# A fitted model's guesses (not simulated directly)

Hf3Ge2 on GaN(000-1) by ML-r2SCAN with HSE06 band edges (remark: this method failed a lab check) → electron barrier 0.93 eV
Gd6AlCl10 (Pm) by ML-r2SCAN+rVV10 → electron effective mass 5.3 m_e